Estimates, from a fitted model

# ML-estimated melting point [K]; ML-estimated formation enthalpy [eV per atom]; ML-estimated polycrystalline bulk modulus [GPa]
Eu3 O15 Sc3 Tm4 is 2400, -3.85, 150
Al1 Dy2 is 1300, -0.37, 58
AlTeO4Cl is 1100, -1.89, 43
Pd8 Se1 is 1400, -0.09, 170
Br2 I2 Pb1 Sb2 Se2 is 660, -0.46, 21
I6 Rb2 S1 is 720, -0.68, 13
Br1 Cl1 Sr1 is 1000, -2.71, 35
Al9 Ru8 Sb26 (#127) is 1200, -0.26, 90